Learned estimates of DFT results for materials that may not exist:

ML-r²SCAN run on LaIn2P2Ru in P6_3/mmc, #194 finished: d ln μ/d ln V of the magnetic moment μ = 2.54